Neural-network predictions for known or invented materials:

[ML-r²SCAN] hexagonal Hf7GeSb6Te7(10-10) slab (space group P63/mmc, no. 194): E_surf = 0.57 J/m²
[ML-r²SCAN] monoclinic Rb2Ag(CO3)2(110) slab (space group C2/m, no. 12): E_surf = 0.27 J/m²
[ML-r²SCAN] trigonal KVO2(0001) slab (space group P3121, no. 152): E_surf = 0.70 J/m²
[ML-r²SCAN] monoclinic CaGa2O4 (monocalcium gallate) (space group P21, no. 4), (001)-oriented surface: E_surf = 1.22 J/m²
[ML-r²SCAN] monoclinic AsTeO4Br(001) slab (space group P21/m, no. 11): E_surf = 0.10 J/m²
[ML-r²SCAN] TiVGa (space group P4/nmm), (102) surface: E_surf = 2.07 J/m²
[ML-r²SCAN] hexagonal Rb3ScSe3(10-11) slab (space group P63/m, no. 176): E_surf = 0.21 J/m²
[ML-r²SCAN] orthorhombic NdErNi(010) slab (space group Cmcm, no. 63): E_surf = 0.73 J/m²
[ML-r²SCAN] monoclinic MgNb2O6 (magnesium metaniobate) (space group C2, no. 5), (130)-oriented surface: E_surf = 0.89 J/m²
[ML-r²SCAN] rhombohedral NbV2W2(0001) slab (space group R-3m, no. 166): E_surf = 3.13 J/m²
[ML-r²SCAN] orthorhombic BaCa2(CS3)2F2(100) slab (space group Cmcm, no. 63): E_surf = 0.28 J/m²
[ML-r²SCAN] Nb2SnW3 (space group P-6m2), (0001) surface: E_surf = 1.95 J/m²